Formula  Symmetry  Method  Hydrostatic bulk modulus [GPa]
Y₃Sc₂PdPt₄  P4mm  ML-r2SCAN meta-GGA  114